## P2_1/m V2O5 (001)/F-43m GaP (110) interface
ML-r2SCAN+rVV10 with HSE06 band edges results
hole barrier from V2O5 into GaP: -2.2 eV

## P6_3/mmc MoTe2 (0001)/F-43m ZnS (110) interface
ML-r2SCAN+rVV10 with HSE06 band edges results
hole barrier from MoTe2 into ZnS: 1.6 eV

## Pnma CaZrO3 (010)/Fd-3m C (100) interface
ML-r2SCAN+rVV10 with HSE06 band edges results
hole barrier from CaZrO3 into C: -2.4 eV

## Fm-3m LiCl (100)/P-3m1 BaMg2Bi2 (10-11) interface, coincidence cell 3
ML-r2SCAN+rVV10 with HSE06 band edges results
hole barrier from LiCl into BaMg2Bi2: -5.0 eV